Machine-learning estimates, not calculations

| Formula | Method | Remark | Work of separation [J/m²] |
|---|---|---|---|
| Ti3AlN(110) (Pm-3m) on an ErAs(100) (Fm-3m) substrate | ML-predicted r2SCAN+rVV10 | - | 2.52 |
| PrMg(110) (Pm-3m) on a KHoS2(0001) (R-3m) substrate | ML-predicted r2SCAN+rVV10 | this method failed a lab check: work of separation | 0.12 |
| Ga2O3(0001) (R-3c) on a Ba5Nb4O15(0001) (P-3m1) substrate | ML-predicted r2SCAN+rVV10 | - | 1.47 |
| Ca2Ta2O7(110) (Fd-3m) on a ZnTe(110) (F-43m) substrate | ML-predicted r2SCAN+rVV10 | - | 0.39 |
| Re(0001) on C(111) (diamond structure) | ML-predicted r2SCAN+rVV10 | this method failed its lab check | 2.68 |
| Mo2N(001) (I41/amd) on a PbF2(111) (Fm-3m) substrate | ML-predicted r2SCAN+rVV10 | this method failed a lab check: work of separation | 1.07 |
| I41/amd MoB(001) on P6/mmm AlB2(10-11) | ML-predicted r2SCAN+rVV10 | - | 2.99 |
| P6/mmm LaGa2(10-12) on Im-3m W(110) | ML-predicted r2SCAN+rVV10 | - | 3.07 |
| Pt(110) (Fm-3m) on a BaPd(010) (Cmcm) substrate | ML-predicted r2SCAN+rVV10 | - | 2.47 |
| Dy(0001) (P63/mmc) on a LaMg2(110) (Fd-3m) substrate | ML-predicted r2SCAN+rVV10 | - | 1.99 |
| Sr(001) on a Ga-terminated 211 MAX-structured Ti2GaC(0001) substrate | ML-predicted r2SCAN+rVV10 | this method has passed no lab check, and failed one on pairs that react | 1.62 |
| YZn(111) (Pm-3m) on a Ni3P(101) (I-4) substrate | ML-predicted r2SCAN+rVV10 | - | 3.57 |
| SrF2(110) (Fm-3m) on a CuAlO2(11-20) (R-3m) substrate | ML-predicted r2SCAN+rVV10 | - | 0.96 |
| V2O5(001) (P21/m) on a RbHoSe2(0001) (R-3m) substrate | ML-predicted r2SCAN+rVV10 | - | 0.57 |
| TaO2(110) (P42/mnm) on a Li3As(0001) (P63/mmc) substrate | ML-predicted r2SCAN+rVV10 | this method failed a lab check: work of separation | 0.98 |
| YSi2(103) (I41/amd) on a BaCu2S2(001) (Pnma) substrate | ML-predicted r2SCAN+rVV10 | this method failed a lab check: work of separation | 1.93 |
| Nb2GaC(0001) (P63/mmc) on a Cu3VS4(110) (P-43m) substrate | ML-predicted r2SCAN+rVV10 | this method failed a lab check: work of separation | 3.1 |
| V8N(110) (P42/mnm) on a NdSe(100) (Fm-3m) substrate | ML-predicted r2SCAN+rVV10 | - | 2.45 |
| K2UO4(001) (I4/mmm) on a Li2Se(110) (Fm-3m) substrate | ML-predicted r2SCAN+rVV10 | - | 0.44 |
| LaPt2(100) (Fd-3m) on a SnO(001) (P4/nmm) substrate | ML-predicted r2SCAN+rVV10 | this method failed a lab check: work of separation | 1.52 |
| ScNi2(111) (Fd-3m) on a Ni3Sn4(001) (C2/m) substrate | ML-predicted r2SCAN+rVV10 | - | 2.98 |
| V2AlC(0001) (P63/mmc) on a KMgF3(110) (Pm-3m) substrate | ML-predicted r2SCAN+rVV10 | this method failed a lab check: work of separation | 0.87 |
| Si(111) (Fd-3m) on a Ca3VN3(010) (Cmcm) substrate | ML-predicted r2SCAN+rVV10 | - | 1.83 |
| CsPbCl3(110) (Pm-3m) on a Si3N4(10-10) (P63/m) substrate | ML-predicted r2SCAN+rVV10 | - | 1.03 |
| Sn(100) on PtCoO2(11−20) (delafossite structure) | ML-predicted r2SCAN+rVV10 | this method has passed no lab check, and failed one on pairs that react | 1.96 |
| Fe(110) (Im-3m) on a ZrIr3(100) (Pm-3m) substrate | ML-predicted r2SCAN+rVV10 | - | 5.02 |
| Pr(0001) (P63/mmc) on a Nb(110) (Im-3m) substrate | ML-predicted r2SCAN+rVV10 | - | 2.77 |
| Li2Te(110) (Fm-3m) on a PbCl2(100) (Pnma) substrate | ML-predicted r2SCAN+rVV10 | - | 0.53 |
| Y2BiO2(001) (I4/mmm) on a La2Si2O7(011) (P21/c) substrate | ML-predicted r2SCAN+rVV10 | this method failed a lab check: work of separation | 1.39 |
| Ti5Al2C3(0001) (R-3m) on a ThN(100) (Fm-3m) substrate | ML-predicted r2SCAN+rVV10 | - | 2.28 |
| Nb3Au(110) (Pm-3n) on a BaMoO4(101) (I41/a) substrate | ML-predicted r2SCAN+rVV10 | this method failed a lab check: work of separation | 1.37 |
| Rb2Se(110) (Fm-3m) on a Si(110) (Fd-3m) substrate | ML-predicted r2SCAN+rVV10 | - | 0.82 |